Machine-learning estimates, not calculations

With surrogate HSE, we obtain for a pair made of B at the Hf position and Li in an interstitial position in monoclinic HfO₂ a binding energy (positive = bound) for neutral defects of 5.94 eV.
Calculations on a pair made of As at the Si position and Se at the Si position in 4H-SiC with ML-HSE (remark: shallow levels aren't counted) yield a (3+/2+) CTL above the VBM of 1.37 eV.
With surrogate HSE, we obtain for a pair made of an O-site vacancy and K in an interstitial position in m-ZrO₂ a binding energy (positive = bound) for V_O⁰ + Kᵢ⁺ -> (V_O–Kᵢ)⁺ of 0.59 eV.
Calculations on a pair made of Bi on a lattice site and Li in an interstitial position in diamond-cubic Ge with ML-estimated HSE (remark: shallow levels aren't counted) yield a (2+/0) CTL above the VBM of 0.58 eV.
Calculations on a pair made of S at the O position and Cr in an interstitial position in monoclinic Ga₂O₃ with ML-estimated HSE (remark: shallow levels aren't counted) yield a (3+/2+) CTL above the VBM of 1.35 eV.
With ML-estimated HSE, we obtain for a pair made of Cu at the B position and Y at the B position in c-BN (remark: shallow levels aren't counted) a (+/0) CTL above the VBM of 0.48 eV.
With surrogate r²SCAN, we obtain for I migration by the interstitial mechanism in LaAlO3 in R-3c (rhombohedral, charge -1) a migration barrier of 1.16 eV.
With estimated HSE, we obtain for a pair made of Ca at the Cu position and an O-site vacancy in Cu₂O in Pn-3m a binding energy (positive = bound) for neutral defects of 0.07 eV.
Calculations on a pair made of Sn at the W position and a W-site vacancy in 2H-WS₂ in P6₃/mmc with ML-estimated HSE (remark: shallow levels aren't counted) yield a (0/-) CTL above the VBM of 0.24 eV.
Calculations on a pair made of In at the Ga position and Sn at the Ga position in α-GaN with ML-HSE yield a binding energy (positive = bound) for neutral defects of -0.02 eV.
With surrogate r²SCAN, we obtain for Co migration by the interstitial mechanism in YF3 in Pnma (orthorhombic, charge 0) a migration barrier of 0.72 eV.
Calculations on Ag on Al's site next to Mg on Al's site in wurtzite AlN in P63mc with ML-HSE yield a binding energy (positive = bound) for EF at the CBM of -1.01 eV.
Calculations on Si on Be's site next to a vacancy of Be in wurtzite BeO in P63mc with ML-predicted HSE yield a binding energy (positive = bound) for neutral defects of 11.48 eV.
With estimated r²SCAN, we obtain for Mo migration by the interstitial mechanism in ZnTe in F-43m (zinc-blende, charge +2) a migration barrier of 1.1 eV.
With estimated HSE, we obtain for a pair made of Be at the Al position and F at the O position in α-Al₂O₃ in R-3c a binding energy (positive = bound) for neutral defects of 7.89 eV.
With ML-estimated HSE, we obtain for a pair made of Al at the Zn position and Mo at the Zn position in zinc-blende ZnSe in F-43m a binding energy (positive = bound) for EF at the VBM of -0.61 eV.
Calculations on Co migration by the interstitial mechanism in AlAs in F-43m (zinc-blende, charge +1) with estimated r²SCAN yield a migration barrier of 0.68 eV.
Calculations on a pair made of Cu at the Y position and Be in an interstitial position in cubic Y₂O₃ with ML-predicted HSE yield a binding energy (positive = bound) for Cu_Y⁺ + Beᵢ²⁺ -> (Cu_Y–Beᵢ)³⁺ of 0.38 eV.
Calculations on a pair made of N at the O position and Cl in an interstitial position in wurtzite ZnO in P6₃mc with ML-predicted HSE yield a binding energy (positive = bound) for N_O³⁺ + Clᵢ⁺ -> (N_O–Clᵢ)⁴⁺ of -0.86 eV.
With ML-estimated HSE, we obtain for O on Zr's site next to a vacancy of O in HfZrO4 in Pc (an ordered alloy) (remark: shallow levels aren't counted) a (5-/6-) CTL above the VBM of 5.48 eV.
Calculations on S migration by the interstitial mechanism in LiTaO3 in R3c (rhombohedral, charge -2) with estimated r²SCAN yield a migration barrier of 1.14 eV.
With ML-estimated r²SCAN, we obtain for V_O-mediated C_O diffusion in zircon-type HfSiO₄ (q=+2) a migration barrier of 2.1 eV.
With estimated HSE, we obtain for a pair made of B at the Ca position and a Ca-site vacancy in CaF₂ in Fm-3m (remark: shallow levels aren't counted) a (0/-) CTL above the VBM of 1.79 eV.
With ML-predicted HSE, we obtain for a pair made of La at the Cd position and Fe in an interstitial position in zinc-blende CdTe in F-43m a binding energy (positive = bound) for neutral defects of 0.14 eV.
With surrogate HSE, we obtain for Nb on Ga's site next to a vacancy of P in zinc-blende GaP in F-43m a binding energy (positive = bound) for neutral defects of 1.55 eV.
Calculations on V_Ti-mediated Li_Ti diffusion in rock-salt TiN with estimated r²SCAN yield a migration barrier of 3.09 eV.
With ML-HSE, we obtain for Li on Ga's site next to Sn on Zn's site in InGaZnO4 in P2/m (an ordered alloy) a binding energy (positive = bound) for Li_Ga²⁻ + Sn_Zn²⁺ -> (Li_Ga–Sn_Zn)⁰ of 1.58 eV.
With estimated HSE, we obtain for a pair made of Na in an interstitial position and a Si self-interstitial in diamond cubic Si a binding energy (positive = bound) for Naᵢ⁺ + Siᵢ⁻ -> (Naᵢ–Siᵢ)⁰ of 1.01 eV.
With estimated HSE, we obtain for a pair made of Ga at the B position and a B-site vacancy in cubic BAs a binding energy (positive = bound) for neutral defects of 0.42 eV.
With estimated HSE, we obtain for Li on In's site next to Zn on In's site in zinc-blende InP in F-43m a binding energy (positive = bound) for neutral defects of 0.53 eV.
Calculations on B on Ti's site next to In on Ti's site in anatase TiO2 in I41/amd with surrogate HSE yield a binding energy (positive = bound) for neutral defects of 0.96 eV.
Calculations on a pair made of Sc at the Mg position and Zr at the Mg position in periclase (MgO) with estimated HSE yield a binding energy (positive = bound) for Sc_Mg⁺ + Zr_Mg⁺ -> (Sc_Mg–Zr_Mg)²⁺ of -0.33 eV.